Estimated by a model fitted to DFT

With ML-HSE06, we obtain for a pair made of a substitutional Sr impurity at the Hf site and a vanadium interstitial defect in m-HfO$_2$ (remark: shallow levels aren't counted) a donor level (1+/0) above E$_v$ of 2.98 eV.
With ML-HSE06, we obtain for the Ta-vacancy pair (Ta$_{\mathrm{In}}$–V$_{\mathrm{In}}$) in bixbyite In$_2$O$_3$ [No. 206] (remark: shallow levels aren't counted) a transition level (2+/1-) below E$_c$ of 1.15 eV.
Calculations on the Br–vacancy pair moving on the O sublattice in rhombohedral Al$_2$O$_3$ [No. 167] (corundum, singly positive) with ML-r²SCAN yield a migration barrier of 4.69 eV.
Calculations on C on Ga's site next to Re on Ga's site in wurtzite GaN [P63mc] with estimated HSE06 (remark: shallow levels aren't counted) yield a donor level (1+/0) above E$_v$ of 2.58 eV.
Calculations on the S-Cr pair (S$_{\mathrm{Si}}$–Cr$_{\mathrm{i}}$) in 4H-CSi [No. 186] with surrogate HSE06 (remark: shallow levels aren't counted) yield an acceptor level (0/1-) above E$_v$ of 3.04 eV.
With ML-predicted HSE06, we obtain for the I-O pair (I$_{\mathrm{O}}$–O$_{\mathrm{i}}$) in monoclinic O$_2$Zr [No. 14] a binding energy E$_b$ (I$_{\mathrm{O}}$[1-] + O$_{\mathrm{i}}$[2-] ⇌ (I$_{\mathrm{O}}$–O$_{\mathrm{i}}$)[3-], energy released on pairing) of 0.56 eV.
Calculations on C on N's site next to S on N's site in β-Si3N4 [P63/m] with ML-predicted HSE06 yield a binding energy E$_b$ (C$_{\mathrm{N}}$[1+] + S$_{\mathrm{N}}$[1+] ⇌ (C$_{\mathrm{N}}$–S$_{\mathrm{N}}$)[2+], energy released on pairing) of -0.28 eV.
With ML-estimated HSE06, we obtain for the As-Mg pair (As$_{\mathrm{Hf}}$–Mg$_{\mathrm{Hf}}$) in zircon-type HfO$_4$Si a binding energy E$_b$ (As$_{\mathrm{Hf}}$[3-] + Mg$_{\mathrm{Hf}}$[2-] ⇌ (As$_{\mathrm{Hf}}$–Mg$_{\mathrm{Hf}}$)[5-], energy released on pairing) of -1.67 eV.
With ML-HSE06, we obtain for the Be-Cr pair (Be$_{\mathrm{O}}$–Cr$_{\mathrm{i}}$) in wurtzite BeO a binding energy E$_b$ (neutral defects, energy released on pairing) of 5.66 eV.
Calculations on C on B's site next to Ta on B's site in BN [F-43m] with ML-estimated HSE06 yield a binding energy E$_b$ (C$_{\mathrm{B}}$[1-] + Ta$_{\mathrm{B}}$[1-] ⇌ (C$_{\mathrm{B}}$–Ta$_{\mathrm{B}}$)[2-], energy released on pairing) of 1.89 eV.
Calculations on Cd on Y's site next to Hf on Y's site in cubic Y2O3 [Ia-3] with ML-estimated HSE06 yield a binding energy E$_b$ (Cd$_{\mathrm{Y}}$[3-] + Hf$_{\mathrm{Y}}$[0] ⇌ (Cd$_{\mathrm{Y}}$–Hf$_{\mathrm{Y}}$)[3-], energy released on pairing) of 0.45 eV.
With estimated HSE06, we obtain for the Cu-Zn pair (Cu$_{\mathrm{Si}}$–Zn$_{\mathrm{Si}}$) in alpha-quartz O$_2$Si (remark: shallow levels aren't counted) a donor level (1+/0) above E$_v$ of 0.46 eV.
With surrogate HSE06, we obtain for the Ag-Co pair (Ag$_{\mathrm{Si}}$–Co$_{\mathrm{i}}$) in Si a binding energy E$_b$ (neutral defects, energy released on pairing) of 1.4 eV.
Calculations on O on As's site next to Se on As's site in zinc-blende GaAs [F-43m] with ML-HSE06 yield a binding energy E$_b$ (neutral defects, energy released on pairing) of 1.16 eV.
With ML-HSE06, we obtain for the C-vacancy pair (C$_{\mathrm{O}}$–V$_{\mathrm{Mg}}$) in MgO (remark: shallow levels aren't counted) a double donor level (2+/1+) above E$_v$ of 2.25 eV.
With ML-r²SCAN, we obtain for Si migration by the interstitial mechanism in AlN [P63mc] (wurtzite, charge -2) a migration barrier of 1.5 eV.